Machine-learning estimates, not calculations

We ran surrogate HSE06 on C on the S sublattice paired with Ti substituting for Zn at nearest-neighbour distance in zinc-blende ZnS and found that its pair binding energy at total charge 0 is 2.19 eV.
When a single Re atom replacing In with the N_i defect as its nearest neighbour in zinc-blende InP is calculated with ML-HSE06, the fixed-charge binding energy for Re_In(0) + N_i(-1) → Re_In–N_i(-1) is 0.82 eV.
We ran ML-estimated HSE06 on Si on the C site paired with a N atom at an interstitial site in diamond and found that its binding energy (positive if they attract) (Si_C(0) + N_i(-1) → Si_C–N_i(-1)) is 0.51 eV.
When the 1NN complex of one C atom in an interstitial position with substitutional Ti on the Al site in wurtzite AlN (space group P63mc) is calculated with ML-predicted HSE06, the binding energy (positive if they attract) (Fermi level at mid-gap) is 0.9 eV.